# Machine-learning estimates for known or invented materials

Calculations on AlxGa1−xN (x = 0.6875)/In0.0625Al0.8125Ga0.125N, pseudomorphic on Al0.0625Ga0.9375N(0001) with ML-HSE06 + SOC (remark: this method failed a lab check) yield a valence band lineup (Al0.6875Ga0.3125N measured from In0.0625Al0.8125Ga0.125N) of 0.08 eV.

With ML-HSE06 + SOC, we obtain for GaAs1−xSbx (x = 0.8125)/AlSb, pseudomorphic on InP(001) (remark: this method failed a lab check) a valence band lineup (GaAs0.1875Sb0.8125 measured from AlSb) of 0.31 eV.

Calculations on ZnO/In0.1875Al0.3125Ga0.5N on In0.0625Al0.6875Ga0.25N(0001) with ML-HSE06 + SOC (remark: this method failed a lab check) yield a valence band lineup (ZnO measured from In0.1875Al0.3125Ga0.5N) of 0.12 eV.

Calculations on In0.125Ga0.875As0.25Sb0.75/In0.8125Al0.1875As0.125P0.5625Sb0.3125, pseudomorphic on GaSb(001) with ML-HSE06 + SOC (remark: this method failed a lab check) yield a valence band lineup (In0.125Ga0.875As0.25Sb0.75 measured from In0.8125Al0.1875As0.125P0.5625Sb0.3125) of 0.44 eV.